Surrogate-model predictions

[ML-predicted r2SCAN+rVV10] I222 Ag2BaSnS4(001) covered by Pbam Y4C5(110) (remark: this method failed a lab check: work of separation): work of separation = 1.41 J/m²
[ML-predicted r2SCAN+rVV10] Pnma CaZrO3(010) on Cmcm BaZnOS(010): work of separation = 0.66 J/m²